Values estimated by a neural network for materials that may not exist (not simulated directly):

When the InₓGa₁₋ₓAs (x = 0.6875)/InₓAl₁₋ₓAs (x = 0.5) heterojunction, pseudomorphic on GaP(001) is calculated with ML-HSE06 + spin-orbit coupling (remark: this method failed a lab check), the electron barrier from the first layer into the second is 0.4 eV.
We ran ML-HSE06 + spin-orbit coupling on the GaAs/InₓGa₁₋ₓAs (x = 0.0625) heterojunction, pseudomorphic on In₀.₁₈₇₅Ga₀.₈₁₂₅As(001) (remark: this method failed a lab check) and found that its electron barrier from the first layer into the second is -0.1 eV.
When the In₀.₀₆₂₅Al₀.₆₂₅Ga₀.₃₁₂₅N/AlₓGa₁₋ₓN (x = 0.3125) heterojunction, pseudomorphic on GaN(0001) is calculated with ML-HSE06 + spin-orbit coupling (remark: this method failed a lab check), the electron barrier from the first layer into the second is -0.2 eV.
We ran ML-HSE06 + spin-orbit coupling on the Si₁₋ₓGeₓ (x = 0.9375)/GaAs₁₋ₓPₓ (x = 0.4375) heterojunction, pseudomorphic on GaAs(001) (remark: this method failed a lab check) and found that its electron barrier from the first layer into the second is 0.2 eV.
When the MgS/ZnₓCd₁₋ₓS (x = 0.3125) heterojunction, pseudomorphic on Zn₀.₆₂₅Cd₀.₃₇₅Se(001) is calculated with ML-HSE06 + spin-orbit coupling (remark: this method failed a lab check), the electron barrier from the first layer into the second is -1.2 eV.
When the InₓGa₁₋ₓAs (x = 0.25)/InₓAl₁₋ₓAs (x = 0.75) heterojunction, pseudomorphic on InP(001) is calculated with ML-HSE06 + spin-orbit coupling (remark: this method failed a lab check), the electron barrier from the first layer into the second is 0.1 eV.
When Hg0.5Cd0.5Te/Cd0.5Mg0.5Te on Zn0.1875Cd0.8125Te(001) is calculated with ML-HSE06 + spin-orbit coupling (remark: this method failed a lab check), the electron barrier from the first layer into the second is 1.1 eV.
We ran ML-HSE06 + spin-orbit coupling on In0.1875Ga0.8125Sb/Al0.8125Ga0.1875Sb on In0.125Al0.875Sb(001) (remark: this method failed a lab check) and found that its electron barrier from the first layer into the second is 0.7 eV.
When the In₀.₀₆₂₅Al₀.₄₃₇₅Ga₀.₅N/AlₓGa₁₋ₓN (x = 0.625) heterojunction, pseudomorphic on GaN(0001) is calculated with ML-HSE06 + spin-orbit coupling (remark: this method failed a lab check), the electron barrier from the first layer into the second is 0.4 eV.
We ran ML-HSE06 + spin-orbit coupling on GaAs0.0625Sb0.9375/In0.4375Ga0.5625As on Ge(001) (remark: this method failed a lab check) and found that its electron barrier from the first layer into the second is -0.6 eV.
We ran ML-HSE06 + spin-orbit coupling on the ZnₓCd₁₋ₓSe (x = 0.9375)/InₓAl₁₋ₓAs (x = 0.5) heterojunction, pseudomorphic on InP(001) (remark: this method failed a lab check) and found that its electron barrier from the first layer into the second is 0.0 eV.
We ran ML-HSE06 + spin-orbit coupling on InAs0.0625P0.9375/In0.4375Al0.5625As on In0.625Al0.375As(001) (remark: this method failed a lab check) and found that its electron barrier from the first layer into the second is 0.3 eV.
When In0.625Al0.375P/Al0.4375Ga0.5625As on GaAs(110) is calculated with ML-HSE06 + spin-orbit coupling (remark: this method failed a lab check), the electron barrier from the first layer into the second is 0.2 eV.
We ran ML-HSE06 + spin-orbit coupling on In0.6875Al0.0625Ga0.25As/In0.875Al0.125As on In0.25Al0.75As(001) (remark: this method failed a lab check) and found that its electron barrier from the first layer into the second is 0.0 eV.
We ran ML-HSE06 + spin-orbit coupling on the InP/AlAs heterojunction, pseudomorphic on InAs(001) (remark: this method failed a lab check) and found that its electron barrier from the first layer into the second is 0.3 eV.
When the In₀.₁₂₅Al₀.₇₅Ga₀.₁₂₅As/InAs heterojunction, pseudomorphic on InAs₀.₈₇₅P₀.₁₂₅(001) is calculated with ML-HSE06 + spin-orbit coupling (remark: this method failed a lab check), the electron barrier from the first layer into the second is -0.9 eV.
When the CdSe₁₋ₓTeₓ (x = 0.6875)/Hg₀.₆₈₇₅Zn₀.₃₁₂₅S₀.₀₆₂₅Se₀.₅₆₂₅Te₀.₃₇₅ heterojunction, pseudomorphic on GaSb(001) is calculated with ML-HSE06 + spin-orbit coupling (remark: this method failed a lab check), the electron barrier from the first layer into the second is -0.8 eV.
When the In₀.₆₂₅Al₀.₁₈₇₅Ga₀.₁₈₇₅P/In₀.₉₃₇₅Al₀.₀₆₂₅P₀.₆₂₅Sb₀.₃₇₅ heterojunction, pseudomorphic on GaAs(110) is calculated with ML-HSE06 + spin-orbit coupling (remark: this method failed a lab check), the electron barrier from the first layer into the second is -0.5 eV.
We ran ML-HSE06 + spin-orbit coupling on the InAs₁₋ₓSbₓ (x = 0.1875)/AlₓGa₁₋ₓSb (x = 0.3125) heterojunction, pseudomorphic on GaSb(001) (remark: this method failed a lab check) and found that its electron barrier from the first layer into the second is 1.1 eV.
We ran ML-HSE06 + spin-orbit coupling on the Si₁₋ₓGeₓ (x = 0.03125)/InₓAl₁₋ₓAs (x = 0.5) heterojunction, pseudomorphic on Si₀.₈₇₅Ge₀.₁₂₅(001) (remark: this method failed a lab check) and found that its electron barrier from the first layer into the second is 0.3 eV.
When the AlAs₁₋ₓSbₓ (x = 0.25)/ZnSe₁₋ₓTeₓ (x = 0.8125) heterojunction, pseudomorphic on In₀.₆₈₇₅Al₀.₃₁₂₅P(001) is calculated with ML-HSE06 + spin-orbit coupling (remark: this method failed a lab check), the electron barrier from the first layer into the second is 0.4 eV.
When the AlₓGa₁₋ₓSb (x = 0.6875)/Al₀.₆₈₇₅Ga₀.₃₁₂₅As₀.₂₅Sb₀.₇₅ heterojunction, pseudomorphic on GaSb(110) is calculated with ML-HSE06 + spin-orbit coupling (remark: this method failed a lab check), the electron barrier from the first layer into the second is -0.1 eV.
We ran ML-HSE06 + spin-orbit coupling on GaAs0.75Sb0.25/InP on In0.25Al0.75Sb(001) (remark: this method failed a lab check) and found that its electron barrier from the first layer into the second is 0.3 eV.
When the GaAs₁₋ₓPₓ (x = 0.875)/In₀.₃₇₅Al₀.₆₂₅As₀.₆₈₇₅Sb₀.₃₁₂₅ heterojunction, pseudomorphic on GaAs(001) is calculated with ML-HSE06 + spin-orbit coupling (remark: this method failed a lab check), the electron barrier from the first layer into the second is 0.1 eV.